Estimated by a model fitted to DFT

When the cubic LaCd(110)/orthorhombic SiS2(100) interface is calculated with ML-estimated r2SCAN+rVV10 (remark: this method failed a lab check: work of separation), the work of separation is 0.43 J/m². We ran ML-estimated r2SCAN+rVV10 on I4/mmm Pt2Si(100) on Fm-3m ThSe(100) and found that its work of separation is 2.5 J/m². When the orthorhombic NiSi(001)/tetragonal Pt2Si(112) interface is calculated with ML-estimated r2SCAN+rVV10, the work of separation is 2.88 J/m². We ran ML-estimated r2SCAN+rVV10 on the cubic SrPd2(100)/tetragonal HfSiS(001) interface and found that its work of separation is 1.37 J/m². We ran ML-estimated r2SCAN+rVV10 on the triclinic Nb2Se9(001)/orthorhombic CaZrO3(010) interface and found that its work of separation is 0.61 J/m². We ran ML-estimated r2SCAN+rVV10 on the hexagonal ZrTe(11-20)/tetragonal V5Si3(110) interface and found that its work of separation is 2.76 J/m². When the hexagonal LiPd(10-10)/orthorhombic Ir2Si(001) interface is calculated with ML-estimated r2SCAN+rVV10, the work of separation is 3.89 J/m². We ran ML-estimated r2SCAN+rVV10 on the orthorhombic SiSe2(010)/cubic BaSnO3(110) interface and found that its work of separation is 0.34 J/m². We ran ML-estimated r2SCAN+rVV10 on the cubic BaO(100)/tetragonal CoF2(100) interface and found that its work of separation is 0.55 J/m². We ran ML-estimated r2SCAN+rVV10 on the cubic ScPt3(111)/GaSe(0001) [P-6m2] interface (remark: this method failed a lab check: work of separation) and found that its work of separation is 0.96 J/m². When the cubic Mo3Ga(111)/hexagonal Tc(0001) interface is calculated with ML-estimated r2SCAN+rVV10, the work of separation is 5.07 J/m². We ran ML-estimated r2SCAN+rVV10 on P63/mmc AlTi4N3(0001) on P21/c Ca3WO6(10-1) (remark: this method failed a lab check: work of separation) and found that its work of separation is 2.94 J/m². We ran ML-estimated r2SCAN+rVV10 on Li(110) in contact with quartz-structured SiO2(0001) (remark: this method failed a lab check: a work of adhesion's change between two substrates) and found that its work of separation is 0.49 J/m². We ran ML-estimated r2SCAN+rVV10 on the cubic Cu3Au(110)/cubic Mg2GeO4(111) interface (remark: this method failed a lab check: work of separation) and found that its work of separation is 1.69 J/m². When P63/m Ba4Ta2O9(0001) on Fm-3m HfO2(111) is calculated with ML-estimated r2SCAN+rVV10, the work of separation is 0.39 J/m². When the tetragonal Sn(110)/tetragonal W2B(101) interface is calculated with ML-estimated r2SCAN+rVV10, the work of separation is 3.05 J/m². When the hexagonal Tc(10-10)/trigonal GaPO4(10-10) interface is calculated with ML-estimated r2SCAN+rVV10 (remark: this method failed a lab check: work of separation), the work of separation is 1.4 J/m². When the orthorhombic Ir3Si4(100)/SnSe(010) [Cmcm] interface is calculated with ML-estimated r2SCAN+rVV10 (remark: this method failed a lab check: work of separation), the work of separation is 1.02 J/m². We ran ML-estimated r2SCAN+rVV10 on C2/m TaSb2(10-1) on Fd-3m LaRh2(100) and found that its work of separation is 2.56 J/m². We ran ML-estimated r2SCAN+rVV10 on the cubic Au(111)/orthorhombic NiB(110) interface and found that its work of separation is 2.59 J/m². When Pm-3m NdCd(100) on Pm-3m NdHg(100) is calculated with ML-estimated r2SCAN+rVV10, the work of separation is 3.19 J/m². When the cubic TiRu(110)/tetragonal CsN3(100) interface is calculated with ML-estimated r2SCAN+rVV10 (remark: this method failed a lab check: work of separation), the work of separation is 1.26 J/m². When Fm-3m PtIn2(111) on Im-3m Na(111) is calculated with ML-estimated r2SCAN+rVV10, the work of separation is 1.18 J/m². When R-3c LaCuO3(01-12) on I4/mmm TiAl3(001) is calculated with ML-estimated r2SCAN+rVV10, the work of separation is 6.99 J/m².